Surrogate-model predictions

{"compound": "4H-SiC", "system": "one B atom in place of a host Si atom and an extra Cl atom between lattice sites on neighbouring sites", "method": "ML-estimated HSE06", "remark": "shallow levels aren't counted", "E(+1/0) − E_VBM [eV]": 0.03}
{"compound": "monoclinic HfO2", "system": "complex of indium substituting for hafnium and substitutional yttrium on the hafnium sublattice", "method": "ML-predicted HSE06", "remark": "shallow levels aren't counted", "ε(0/-2) − E_V [eV]": 1.13}
{"compound": "Hf0.5Zr0.5O2 in hafnia's polar orthorhombic form, with Hf and Zr in alternate (001) planes", "system": "1NN complex of the As-on-Hf substitution with substitutional Si on the Zr site", "method": "surrogate HSE06", "remark": "shallow levels aren't counted", "thermodynamic -1/-3 level above the valence band [eV]": 4.78}
{"compound": "monoclinic ZrO2", "system": "substitutional Hf on the Zr site paired with In at a site normally held by Zr at nearest-neighbour distance", "method": "ML-HSE06", "remark": "shallow levels aren't counted", "ε(+1/0) above the valence band maximum [eV]": 0.41}
{"compound": "β-Si3N4", "system": "germanium on the silicon site paired with selenium at a nitrogen site", "method": "ML-predicted HSE06", "remark": "shallow levels aren't counted", "ε(+1/-1) referenced to the valence band edge [eV]": 3.69}
{"compound": "α-quartz silicon dioxide", "space_group": "P3_221", "system": "complex of an interstitial vanadium atom and a Si vacancy defect", "method": "estimated hybrid DFT (HSE06)", "remark": "shallow levels aren't counted", "(2+/+) charge transition level above the VBM [eV]": 0.58}
{"compound": "2H-MoS2", "space_group": "P63/mmc", "system": "Se-on-S substitution with the Ga-on-Mo substitution as its nearest neighbour", "method": "ML-predicted HSE06", "remark": "shallow levels aren't counted", "transition level above valence band (0/-1) [eV]": 0.19}